Surrogate-model predictions

* 3C-silicon carbide, As_Si-Te_C complex: estimated DFT-HSE06 E_bind (As_Si⁺ + Te_C²⁺ + 2 e⁻ -> (As_Si-Te_C)⁺, isolated defects minus complex) -0.43 eV
* monoclinic hafnium oxide, I_O-N_O complex: surrogate DFT-HSE06 E_bind (I_O³⁺ + N_O⁴⁺ -> (I_O-N_O)⁷⁺, isolated defects minus complex) -0.88 eV
* alpha-quartz silica, Ge_Si-Li_Si complex: surrogate DFT-HSE06 (remark: shallow levels aren't counted) (3-/2-) charge transition level above the VBM 4.22 eV
* alpha-alumina, Cuᵢ-Oᵢ complex: ML-estimated DFT-HSE06 (remark: shallow levels aren't counted) (+/2+) charge transition level above the VBM 2.56 eV